formula & theory & remark & static dielectric constant ε$_0$ \\
\hline
non-crystalline Ta$_{20.2}$Al$_{16.5}$O$_{39.2}$N$_{24}$ & ML-DFT-r2SCAN & a learned potential made the glass & 17 \\
amorphous Hf49Al31Fe20 oxide & ML-DFT-r2SCAN & a learned potential made the glass & 16 \\